{"formula": "monoclinic GaSiTe₄", "sg": "P2/m", "xc": "ML-HSE06 with spin-orbit coupling", "predicted electronic band gap [eV]": 0.0}
{"formula": "MgV2Co3Sb3", "sg": "Cc", "xc": "ML-DFT-HSE06", "predicted electronic band gap [eV]": 1.3}
{"formula": "monoclinic Bi₂YK₃Se₆", "sg": "C2/m", "xc": "ML-HSE06 with spin-orbit coupling", "predicted electronic band gap [eV]": 2.2}
{"formula": "monoclinic B₁₃H₁₂ClNSe", "sg": "P2₁", "xc": "ML-DFT-HSE06", "predicted electronic band gap [eV]": 4.2}
{"formula": "TlAlO3", "sg": "R3c", "xc": "ML-DFT-HSE06", "predicted electronic band gap [eV]": 2.1}
{"formula": "tetragonal Ni₃MgCa₂Sb₄", "sg": "P-4m2", "xc": "ML-DFT-HSE06", "predicted electronic band gap [eV]": 0.0}
{"formula": "triclinic C₁₆H₁₄N₆O", "sg": "P-1", "xc": "ML-evGW0", "predicted electronic band gap [eV]": 5.1}
{"formula": "orthorhombic UNa₂TeO₇", "sg": "Imma", "xc": "ML-DFT-HSE06", "predicted electronic band gap [eV]": 3.6}
{"formula": "cubic Rb₂HgC₄N₄", "sg": "Fd-3m", "xc": "ML-DFT-HSE06", "predicted electronic band gap [eV]": 6.8}
{"formula": "monoclinic La₄SiCSe₂", "sg": "P2/m", "xc": "ML-DFT-HSE06", "predicted electronic band gap [eV]": 0.0}
{"formula": "rhombohedral Ba₃LiSbO₆", "sg": "R-3c", "xc": "ML-DFT-HSE06", "predicted electronic band gap [eV]": 4.9}
{"formula": "YAg6Si2", "sg": "P4/mmm", "xc": "ML-DFT-HSE06", "predicted electronic band gap [eV]": 0.0}
{"formula": "monoclinic Cr₅NiSe₈", "sg": "P2/m", "xc": "ML-DFT-HSE06", "predicted electronic band gap [eV]": 0.0}
{"formula": "rhombohedral Ga₂La₂Se", "sg": "R-3m", "xc": "ML-DFT-HSE06", "predicted electronic band gap [eV]": 0.0}
{"formula": "Rb3Mg2I2Br5", "sg": "I4/mmm", "xc": "ML-DFT-HSE06", "predicted electronic band gap [eV]": 4.2}
{"formula": "Cd3Zn12MnSe16", "sg": "I-43m", "xc": "ML-DD-RSH-CAM with spin-orbit coupling", "predicted electronic band gap [eV]": 2.6}
{"formula": "tetragonal MgSrF₄", "sg": "I4₁/a", "xc": "ML-DFT-HSE06", "predicted electronic band gap [eV]": 9.0}
{"formula": "monoclinic RuLaSr₂O₆", "sg": "C2/m", "xc": "ML-DFT-HSE06", "predicted electronic band gap [eV]": 2.4}
{"formula": "orthorhombic AuPdAgO₄", "sg": "Imma", "xc": "ML-DFT-HSE06", "predicted electronic band gap [eV]": 1.0}
{"formula": "triclinic CuSnZnTe₂Ni", "sg": "P1", "xc": "ML-DFT-HSE06", "predicted electronic band gap [eV]": 0.0}
{"formula": "tetragonal CaClI", "sg": "P4/nmm", "xc": "ML-DFT-HSE06", "predicted electronic band gap [eV]": 5.2}
{"formula": "monoclinic ordered Mg₀.₁₂₅Zn₀.₈₇₅NiO₂", "sg": "C2/m", "xc": "ML-DFT-HSE06", "predicted electronic band gap [eV]": 3.6}
{"formula": "orthorhombic AlCrHf", "sg": "Imma", "xc": "ML-DFT-HSE06", "predicted electronic band gap [eV]": 0.0}
{"formula": "LiAg2SbSeS3", "sg": "P21/c", "xc": "ML-DFT-HSE06", "predicted electronic band gap [eV]": 1.7}